Machine-learning estimates for possibly hypothetical materials (not simulated directly).

1. AcInSbI3O13 (space group I41/a): ML-DFT-r2SCAN high-frequency dielectric constant 4.0
2. BiMgVO5 (space group P-1): ML-r²SCAN+U and HSE06 high-frequency dielectric constant 4.1
3. ordered Ta0.5Nb0.5IBrCl2 (space group P63mc): ML-DFT-HSE06 high-frequency dielectric constant 4.5
4. ordered Mg0.75Cd0.25SiAs2 (space group I-4): ML-DFT-r2SCAN high-frequency dielectric constant 9
5. calcium aluminum chromium oxide CaAlCr4O8 (space group Ima2): ML-r²SCAN and HSE06 high-frequency dielectric constant 4.5
6. Bi6 Ge1 Se10 (space group R-3m): ML-r²SCAN+rVV10 and PBEsol+U high-frequency dielectric constant 21
7. La1 O6 Pb2 Sb1 (space group R3): ML-DFT-r2SCAN ion-clamped dielectric constant (r²SCAN) 4.9
8. Ge1 O9 Rb2 Zr3 (space group P63/m): ML-DFT-HSE06 high-frequency dielectric constant 3.4
9. Ag1 O8 P3 (space group C2/m): ML-DFT-r2SCAN ion-clamped dielectric constant (r²SCAN) 2.7
10. C2 N4 Sr1 Zn1 (space group Cmcm): ML-DFT-HSE06 high-frequency dielectric constant 3.3
11. CeO2 (ceria) (space group Fm-3m): ML-DFT-HSE06 high-frequency dielectric constant 5.9
12. rubidium lanthanum tin sulfide RbLa3Sn2S7 (space group P1): ML-DFT-r2SCAN ion-clamped dielectric constant (r²SCAN) 7.0
13. MgGa2TiO6 (space group Imma): ML-DFT-r2SCAN ion-clamped dielectric constant (r²SCAN) 4.3
14. lithium silver sulfide Li3AgS2 (space group Ibam): ML-HSEsol high-frequency dielectric constant 4.4
15. CrF4 (chromium tetrafluoride) (space group P21/c): ML-PBEsol+U high-frequency dielectric constant 2.9
16. barium indium potassium selenide BaInKSe3 (space group Cmcm): ML-r²SCAN and r²SCAN+rVV10 high-frequency dielectric constant 5.0